Compound, Symmetry, System, Theory, Remark, Result
MnFe3Co4, Im-3m, (110) surface, ML-r²SCAN, -, surface energy σ 2.71 J m⁻²
BaZn3, P6_3/mmc, (11-20) surface plane, ML-r²SCAN, -, WF 2.97 eV
"amorphous tin tungsten zinc gallium oxide (W/(Sn+W+Zn+Ga) = 0.32, Zn/(Sn+W+Zn+Ga) = 0.17, Ga/(Sn+W+Zn+Ga) = 0.1)", -, -, ML-r2SCAN+rVV10, a learned potential made the glass, mass density 6.26 g/cm3
Cu9LaSi4, I4/mcm, (100) surface plane, ML-r²SCAN, -, surface energy σ 1.58 J m⁻²
C2CoLuO6, R-3, "interchange of one Lu atom and one C atom, charge: 0", ML-r2SCAN+U, -, formation energy of a close antisite pair 4.80 eV
Ba8In19RhSn6, P-1, -, ML-r²SCAN, -, ωp 2.28 eV
Ge2InO10ScV2, P-1, -, ML-r2SCAN+U, -, hole eff. mass 13.1 m_0
Sr2Ta2O7 (strontium pyrotantalate), C2/m, -, ML-HSE, -, optical dielectric constant 2.94